Surrogate-model predictions

Formula, System, Method, Result
GeO2, "interstitial N atom in the -3 charge state, rutile", surrogate HSE06, activation energy for migration 1.77 eV
rhombohedral LiTaO3, "interstitial Ga atom, q = +1", ML-HSE06, migration enthalpy 1.07 eV